Ho₄Fe₂MoRu₄Se₁₄O₆ (Imm2) | ML-HSE06 (remark: 4f levels left out) | estimated band-gap energy: 0.8 eV
K₀.₅Na₀.₅Ta₀.₂₅Nb₀.₇₅O₃–SrZr₀.₅Ti₀.₅O₃ heterointerface on a (001) La₀.₅Bi₀.₅InO₃ substrate | an ML model of a dielectric-dependent hybrid + SOC (remark: this method failed a lab check) | Ec(SrZr₀.₅Ti₀.₅O₃) - Ec(K₀.₅Na₀.₅Ta₀.₂₅Nb₀.₇₅O₃): 1.2 eV
(100) Ti₁₀Si₃B₁₇ surface (Cmcm) | ML-r2SCAN | specific surface energy: 3.0 J/m^2
KNbO₃–Ba₀.₅Ca₀.₅HfO₃ heterointerface on a (001) KTa₀.₂₅Nb₀.₇₅O₃ substrate | an ML model of a dielectric-dependent hybrid + SOC (remark: this method failed a lab check) | Ec(Ba₀.₅Ca₀.₅HfO₃) - Ec(KNbO₃): 2.7 eV
Si₀.₁₂₅Ge₀.₈₇₅–Si₀.₄₃₇₅Ge₀.₅₆₂₅ heterointerface on a (110) Si₀.₀₆₂₅Ge₀.₉₃₇₅ substrate | ML-HSE06 + SOC (remark: this method failed a lab check) | Ev(Si₀.₁₂₅Ge₀.₈₇₅) - Ev(Si₀.₄₃₇₅Ge₀.₅₆₂₅): 0.2 eV
Fe(110) bonded to MoB₂(101̄4) (rhombohedral MoB₂ structure) | ML-r2SCAN+rVV10 (remark: this method failed a lab check) | work of separation: 4.2 J/m^2
Nb₂Se₃(101̄) on a tetragonal PbTiO₃(210) substrate | ML-r2SCAN+rVV10 with HSE06 band edges (remark: this method failed a lab check) | ΦBn: 1.2 eV
Cu₂ZnSiTe₄(103) deposited on cubic CsPbBr₃(100) | ML-r2SCAN+rVV10 with HSE06 band edges | Ev(Cu₂ZnSiTe₄) - Ev(CsPbBr₃): 0.3 eV
Ru₂O (P3̄m1) | ML-r2SCAN | estimated band-gap energy: 0.0 eV
(101) MgCd₂BeS₄ surface (I4̄) | ML-r2SCAN+rVV10 | ionisation energy: 6.4 eV
Ba3SmZr3AlO12 (Pnma) | ML-r2SCAN | high-frequency dielectric constant ε∞: 4.4
melt-quenched amorphous Se₄₆Si₃₀Te₂₄ | ML-r2SCAN+rVV10 (remark: a learned potential made the glass) | mass density (ρ): 3.7 g cm⁻³
monolayer MoSe2 on Ca2N | ML-r2SCAN+rVV10 with HSE06 band edges (remark: this method failed a lab check) | ΦBn: 0.5 eV
Cu₂Ta₃NbO₁₁ (I4/m) | ML-r2SCAN+U | B0: 196 GPa
(110) MgSc₃GeN₅ surface (Cmc2₁) | ML-r2SCAN | ionisation energy: 4.4 eV
Li5Cd4ReO10 (C2/m) | ML-r2SCAN+rVV10 | modulus of rigidity: 45 GPa
Ca2AlO2(BO3) (Pbam), (041) surface | ML-r2SCAN | ionisation energy: 5.2 eV
bilayer AgGaP2Se6 | ML-r2SCAN+rVV10 (remark: this method failed a lab check) | work of separation: 0.27 J/m^2
Co₃(PO₄)₂ (C2/m) | ML-r2SCAN+U (remark: without LO-TO splitting) | highest-frequency Γ mode without LO–TO splitting: 1107 1/cm
Rb₇Na₁₄TaV₇HS₃₀ (Pbcn), T = 300 K | ML-r2SCAN+rVV10 | lattice contribution to thermal conductivity in the isotopically pure limit: 0.4 W/m-K
amorphous Zr54Si30La16 oxynitride with 52% N | ML-r2SCAN+rVV10 (remark: a learned potential made the glass) | E-modulus: 129 GPa
(110) BaB₄Te₄ surface (I4̄) | ML-r2SCAN+rVV10 | ionisation energy: 4.4 eV
Ca₂VO₄ (I4/mmm) | ML-r2SCAN+U | mh*: 2.8 m_e
GdTi2O5 (Pbam) | ML-HSE06 | estimated band-gap energy: 1.5 eV
Ca₅Nb₆S₂O₁₉ (R3m) | ML-r2SCAN and r2SCAN+rVV10 | high-frequency dielectric constant ε∞: 4.8
GdAg₃Au (Cmcm) | ML-r2SCAN | estimated band-gap energy: 0.0 eV
ThTi6N2 (P-421m) | ML-r2SCAN | estimated band-gap energy: 0.0 eV
melt-quenched amorphous MgO-Ga₂O₃ (molar ratio 75:25) | ML-HSE06 (remark: a learned potential made the glass) | estimated band gap Eg including band-tail states: 4.2 eV
HfTi₂O₆ (C2/c), vacancy on the oxygen sublattice | ML-r2SCAN with HSE06 band edges (remark: further charges may be stable) | acceptor level (0/-1) above Ev: 4.1 eV
Co₂MnGa(110) on an InGaSb₂(112) [zincblende (110)] substrate | ML-r2SCAN+rVV10 with HSE06 band edges (remark: this method failed a lab check) | ΦBn: -0.2 eV
C2/c CaAl4O7(100) on Fd-3m Ge(100), fit 2 | ML-r2SCAN+rVV10 (remark: this method failed a lab check) | work of separation: 0.7 J/m^2
NaSbO₃–KTaO₃ heterointerface on a (001) LaAl₀.₇₅Ga₀.₂₅O₃ substrate | an ML model of a dielectric-dependent hybrid + SOC (remark: this method failed a lab check) | Ec(KTaO₃) - Ec(NaSbO₃): 0.7 eV